{"compound": "Nd14ScRhO24", "space_group": "Pnc2", "system": "neutral O vacancy, O-rich", "method": "ML-r²SCAN", "formation energy [eV]": 4.16}
{"compound": "Ag₂MgSiSe₄", "space_group": "No. 82", "system": "neutral magnesium-site vacancy (V_Mg), Mg-rich regime", "method": "ML-r²SCAN+rVV10", "formation energy [eV]": 4.28}
{"compound": "AgZn₂AlTe₄", "space_group": "No. 82", "system": "neutral tellurium-site vacancy (V_Te), Te-rich regime", "method": "ML-r²SCAN", "formation energy [eV]": 2.83}
{"compound": "VGe", "space_group": "No. 12", "system": "neutral vanadium-site vacancy (v_V), V-rich regime", "method": "ML-r²SCAN", "formation energy [eV]": 1.54}
{"compound": "ZnTiTa₂O₈", "space_group": "No. 3", "system": "neutral zinc-site vacancy (V_Zn), Zn-rich regime", "method": "ML-r²SCAN", "formation energy [eV]": 6.73}
{"compound": "YZn₄Bi₈", "space_group": "No. 139", "system": "neutral yttrium-site vacancy (V_Y), Y-rich regime", "method": "ML-r²SCAN", "formation energy [eV]": 2.11}
{"compound": "Tl₂Bi", "space_group": "No. 164", "system": "neutral bismuth-site vacancy (V_Bi), Bi-rich regime", "method": "ML-r²SCAN+rVV10", "formation energy [eV]": 0.69}
{"compound": "Ba2Te2O7", "space_group": "Imma", "system": "neutral O vacancy, O-rich", "method": "ML-r²SCAN", "formation energy [eV]": 1.66}
{"compound": "MnN", "space_group": "Fm-3m", "system": "neutral N vacancy, N-rich", "method": "ML-r²SCAN", "formation energy [eV]": 0.66}
{"compound": "K₃BAs₂", "space_group": "No. 136", "system": "neutral potassium-site vacancy (V_K), K-rich regime", "method": "ML-r²SCAN", "formation energy [eV]": 2.07}
{"compound": "Tl₁₀Zn₃I₁₆", "space_group": "No. 87", "system": "neutral iodine-site vacancy (V_I), I-rich regime", "method": "ML-r²SCAN+rVV10", "formation energy [eV]": 2.52}
{"compound": "Y₃Zn₄Sn₂", "space_group": "No. 12", "system": "neutral zinc-site vacancy (V_Zn), Zn-rich regime", "method": "ML-r²SCAN", "formation energy [eV]": 1.20}
{"compound": "TbAgTe₂", "space_group": "No. 113", "system": "neutral tellurium-site vacancy (V_Te), Te-rich regime", "method": "ML-r²SCAN+rVV10", "formation energy [eV]": 2.97}
{"compound": "AgZnS", "space_group": "No. 198", "system": "neutral sulfur-site vacancy (V_S), S-rich regime", "method": "ML-r²SCAN", "formation energy [eV]": 1.76}
{"compound": "Pr₂HoTi₂Si₃", "space_group": "No. 127", "system": "neutral praseodymium-site vacancy (V_Pr), Pr-rich regime", "method": "ML-r²SCAN", "formation energy [eV]": 3.24}
{"compound": "CoAl₃Si₂", "space_group": "No. 60", "system": "neutral aluminum-site vacancy (V_Al), Al-rich regime", "method": "ML-r²SCAN", "formation energy [eV]": 1.02}
{"compound": "Sr₃Ti₂O₇", "space_group": "No. 68", "system": "neutral oxygen-site vacancy (V_O), O-rich regime", "method": "ML-r²SCAN", "formation energy [eV]": 5.21}
{"compound": "SrPt2In2", "space_group": "P21/m", "system": "neutral Pt vacancy, Pt-rich", "method": "ML-r²SCAN", "formation energy [eV]": 1.32}
{"compound": "PbSn₃(PO₄)₄", "space_group": "No. 4", "system": "neutral oxygen-site vacancy (V_O), O-rich regime", "method": "ML-r²SCAN", "formation energy [eV]": 3.87}
{"compound": "Eu₄AmO(GaO₃)₃", "space_group": "No. 8", "system": "neutral oxygen-site vacancy (V_O), O-rich regime", "method": "ML-r²SCAN", "formation energy [eV]": 4.49}
{"compound": "PtSiS", "space_group": "No. 146", "system": "neutral platinum-site vacancy (V_Pt), Pt-rich regime", "method": "ML-r²SCAN+rVV10", "formation energy [eV]": 4.73}
{"compound": "Ta3Ti12Fe5Si4Ni6", "space_group": "C2/m", "system": "neutral Fe vacancy, Fe-rich", "method": "ML-r²SCAN+rVV10", "formation energy [eV]": 1.47}
{"compound": "AgAlGeTe₄", "space_group": "No. 82", "system": "neutral tellurium-site vacancy (V_Te), Te-rich regime", "method": "ML-r²SCAN", "formation energy [eV]": 1.77}
{"compound": "Ge3MoSe6", "space_group": "P2/c", "system": "neutral Ge vacancy, Ge-rich", "method": "ML-r²SCAN+rVV10", "formation energy [eV]": 1.03}
{"compound": "TmBiTe3", "space_group": "R3m", "system": "neutral Te vacancy, Te-rich", "method": "ML-r²SCAN+D4", "formation energy [eV]": 2.11}
{"compound": "Zr₆H₈NiO₄", "space_group": "No. 15", "system": "neutral hydrogen-site vacancy (V_H), H-rich regime", "method": "ML-r²SCAN+rVV10", "formation energy [eV]": 0.89}
{"compound": "EuPdCd", "space_group": "Pnma", "system": "neutral Cd vacancy, Cd-rich", "method": "ML-r²SCAN", "formation energy [eV]": 1.47}
{"compound": "C₉H₁₀ClNO₂", "space_group": "No. 2", "system": "neutral oxygen-site vacancy (V_O), O-rich regime", "method": "ML-HSE06", "formation energy [eV]": 2.09}
{"compound": "Hf₃Nb₃Cu₂", "space_group": "No. 123", "system": "neutral copper-site vacancy (V_Cu), Cu-rich regime", "method": "ML-r²SCAN", "formation energy [eV]": 1.34}
{"compound": "LuPdSn", "space_group": "No. 62", "system": "neutral lutetium-site vacancy (V_Lu), Lu-rich regime", "method": "ML-r²SCAN", "formation energy [eV]": 2.96}
{"compound": "HgO", "space_group": "P63mc", "system": "neutral O vacancy, O-rich", "method": "ML-r²SCAN", "formation energy [eV]": 0.84}
{"compound": "Mg₃SSe₂", "space_group": "No. 9", "system": "neutral sulfur-site vacancy (V_S), S-rich regime", "method": "ML-r²SCAN+rVV10", "formation energy [eV]": 4.79}